hexagonal Nb3AlO6 in No. 182 by ML-r²SCAN (remark: without LO-TO splitting) → maximum zone-center phonon frequency (no LO-TO splitting) 740 cm-1
cubic Eu in No. 225, interstitial Eu diffusion, path: the easiest by ML-HSE06 on a learned potential's paths → migration energy ΔEm 0.30 eV
hexagonal GaLi3I4 in No. 186 by ML-r²SCAN+rVV10 → formation enthalpy -1.08 eV per atom
orthorhombic InSmSe3 in No. 62, (001) facet, from the bulk band edges by ML-r²SCAN (remark: 4f levels left out) → ionisation energy 5.88 eV
monoclinic Rh21Co3Zn20Hf4 in No. 12 by ML-r²SCAN, quasi-harmonic to first order → direction-averaged linear expansion coefficient αL(300 K) computed with the r2SCAN functional 10.5 ppm/K
triclinic Al3GaZn4Y2 in No. 1 by ML-r²SCAN → bulk modulus K 84 GPa
orthorhombic Mo2WSe6 in No. 63, Co-for-Mo substitution by ML-HSE (remark: further charges may be stable) → charge-state transition level (1+/0) referenced to the VBM 0.11 eV
orthorhombic Ba3LaS6 in No. 71, (100) facet by ML-r²SCAN → electron work function 4.38 eV
tetragonal Pd5Al6Sr4 in No. 107 by ML-r²SCAN → bulk modulus K 60 GPa
Zr4GeC3 in P63/mmc, (10-10) surface by ML-r²SCAN → r2SCAN-calculated fluorine adsorption energy ΔE_F -2.38 eV
cubic AuIrY2 in No. 225 by ML-r²SCAN → electron-phonon resistivity at 300 K 14.7 micro-ohm cm
Sc3Nb2Fe8Ir2 in Pm, (11-1) surface by ML-r²SCAN → surface energy γ 2.31 J m⁻²
amorphous Te-Se-Sb (19 at.% Se and 15 at.% Sb, balance Te) by ML-r²SCAN+D3 (remark: a learned potential made the glass) → energy of formation 0.04 eV per atom
MgSe0.0625S0.9375/GaSb0.125As0.875 heterojunction grown on InP(001) by ML-HSE06+SOC (remark: this method failed a lab check) → conduction band offset ΔEc (positive if lower in MgS0.9375Se0.0625) -0.89 eV
Mg2Ti7O10 in P4/mmm, (211) surface by ML-GGA-PBEsol → electron work function 2.86 eV
β-Ga1.75In0.25O3/β-Al1.25In0.5Ga0.25O3 heterojunction grown on β-Al1.25In0.5Ga0.25O3(−201) by an ML model of a dielectric-dependent hybrid+SOC (remark: this method failed a lab check) → conduction band offset ΔEc (positive if lower in β-In0.25Ga1.75O3) 0.68 eV